Output of a DFT surrogate.

| Crystal | Space group | Theory | Double refraction |
|---|---|---|---|
| MgZr2CoO8 | P2/c | ML-r²SCAN+U and HSE06 | 0.371 |
| tetragonal SrAl$_{2}$Cl$_{8}$ | #142 | ML-HSE06 | 0.006 |
| tetragonal MgSrZnN$_{2}$ | #107 | ML-HSE06 | 0.353 |
| orthorhombic Na$_{2}$SnAs$_{2}$ | #72 | ML-HSE06 | 0.540 |
| trigonal LiZn$_{2}$InS$_{4}$ | #144 | ML-r²SCAN | 0.017 |
| rhombohedral CsAcTa$_{2}$O$_{7}$ | #148 | ML-r²SCAN | 0.170 |
| HgCdS2 | I-42d | ML-r²SCAN | 0.013 |
| triclinic Ca$_{4}$Ge$_{3}$Te$_{4}$PdO$_{24}$ | #2 | ML-r²SCAN | 0.201 |
| hexagonal Ba$_{3}$Sr$_{3}$Bi$_{2}$N$_{2}$ | #194 | ML-r²SCAN and r²SCAN+rVV10 | 0.039 |
| AuGaSe2 | Cc | ML-HSE06 | 0.194 |
| orthorhombic Sr$_{4}$FeSO$_{8}$ | #65 | ML-r²SCAN+U and HSE06 | 0.021 |
| monoclinic Ba$_{3}$Zr$_{6}$Ge$_{3}$Se$_{11}$S$_{10}$ | #15 | ML-r²SCAN and r²SCAN+rVV10 | 0.189 |